Surrogate-model predictions

Task: estimate the ML-estimated DFT-HSE06 result for a defect pair of Se at the S position and a Cl interstitial defect in tungstenite (WS2) (P63/mmc, No. 194) (remark: shallow levels aren't counted).
Answer: ε(-1/0) − Ev 1.2 eV

Task: estimate the estimated DFT-HSE06 result for Mn on Al's site next to a vacancy of O in rhombohedral LaAlO3 (R-3c) (remark: shallow levels aren't counted).
Answer: ε(+2/+3) − Ev 1.31 eV

Task: estimate the estimated DFT-HSE06 result for a defect pair of Cu at the In position and F at the O position in c-In2O3 (remark: shallow levels aren't counted).
Answer: ε(-1/0) − Ev 1.43 eV

Q: What does estimated DFT-HSE06 give for a defect pair of Nb at the Ga position and Si at the Ga position in monoclinic Ga2O3 (remark: shallow levels aren't counted)?
A: The ε(+1/+2) − Ev is 3.29 eV.

Q: What does estimated DFT-HSE06 give for a defect pair of B at the Si position and P at the O position in α-quartz SiO2 (remark: shallow levels aren't counted)?
A: The ε(0/+1) − Ev is 2.79 eV.

Task: estimate the ML-DFT-HSE06 result for a defect pair of C at the O position and Sc at the Al position in θ-Al2O3 (C2/m, No. 12) (remark: shallow levels aren't counted).
Answer: ε(+3/+4) − Ev 1.21 eV

Task: estimate the ML-estimated DFT-HSE06 result for Sb on Ge's site next to interstitial Li in diamond-cubic Ge (Fd-3m) (remark: shallow levels aren't counted).
Answer: ε(0/+2) − Ev 0.64 eV

Task: estimate the surrogate DFT-HSE06 result for a defect pair of a substitutional Lu dopant and a native Si interstitial in Si (remark: shallow levels aren't counted).
Answer: ε(+1/+3) − Ev 0.19 eV

Task: estimate the ML-predicted DFT-HSE06 result for interstitial Li next to interstitial Mn in cubic Y2O3 (Ia-3) (remark: shallow levels aren't counted).
Answer: ε(+2/+3) − Ev 2.35 eV

Task: estimate the ML-DFT-HSE06 result for a defect pair of Ba at the Ga position and Sc at the Ga position in GaN (remark: shallow levels aren't counted).
Answer: ε(-1/0) − Ev 1.04 eV

Q: What does estimated DFT-HSE06 give for a defect pair of Mn at the Sn position and a F interstitial defect in tetragonal SnO (remark: shallow levels aren't counted)?
A: The ε(-1/0) − Ev is 0.48 eV.

Task: estimate the ML-estimated DFT-HSE06 result for a defect pair of Si at the Se position and W at the Zn position in ZnSe (remark: shallow levels aren't counted).
Answer: ε(+1/+2) − Ev 0.22 eV

Q: What does ML-DFT-HSE06 give for a defect pair of C at the Al position and a N-on-Al antisite defect in AlN (remark: shallow levels aren't counted)?
A: The ε(-3/-2) − Ev is 4.47 eV.

Q: What does ML-estimated DFT-HSE06 give for B on Ga's site next to interstitial Be in zinc-blende GaAs (F-43m) (remark: shallow levels aren't counted)?
A: The ε(0/+2) − Ev is 0.78 eV.

Task: estimate the ML-DFT-HSE06 result for a defect pair of Be at the Si position and a H interstitial defect in beta-Si3N4 (remark: shallow levels aren't counted).
Answer: ε(-1/0) − Ev 0.49 eV

Q: What does surrogate DFT-HSE06 give for a defect pair of Ga at the O position and a missing Zr atom in monoclinic ZrO2 (remark: shallow levels aren't counted)?
A: The ε(-3/-1) − Ev is 3.77 eV.

Task: estimate the ML-estimated DFT-HSE06 result for a defect pair of Cu at the Hf position and a Li interstitial defect in monoclinic HfZrO4 (Pc, No. 7) (ordered arrangement of the alloy atoms) (remark: shallow levels aren't counted).
Answer: ε(-1/0) − Ev 1.54 eV

Q: What does ML-predicted DFT-HSE06 give for Ga on C's site next to Sn on C's site in C (Fd-3m) (remark: shallow levels aren't counted)?
A: The ε(0/+1) − Ev is 3.11 eV.

Q: What does ML-estimated DFT-HSE06 give for a defect pair of Ga at the N position and a missing N atom in zinc-blende BN (remark: shallow levels aren't counted)?
A: The ε(0/+1) − Ev is 2.66 eV.

Task: estimate the surrogate DFT-HSE06 result for a defect pair of In at the Mo position and La at the Mo position in 2H-MoS2 (remark: shallow levels aren't counted).
Answer: ε(-2/-1) − Ev 0.96 eV

Q: What does ML-estimated DFT-HSE06 give for a defect pair of As at the Ge position and Ba at the Ge position in rutile GeO2 (remark: shallow levels aren't counted)?
A: The ε(-1/0) − Ev is 1.38 eV.

Q: What does ML-DFT-HSE06 give for a defect pair of S at the Sb position and Sn at the Ga position in GaSb (remark: shallow levels aren't counted)?
A: The ε(0/+2) − Ev is 0.29 eV.

Q: What does estimated DFT-HSE06 give for a defect pair of Bi at the Si position and a Cu interstitial defect in 4H-SiC (remark: shallow levels aren't counted)?
A: The ε(-1/0) − Ev is 3.05 eV.

Task: estimate the surrogate DFT-HSE06 result for a defect pair of Cd at the Hf position and Si at the Hf position in monoclinic HfO2 (P21/c, No. 14) (remark: shallow levels aren't counted).
Answer: ε(-3/-2) − Ev 5.14 eV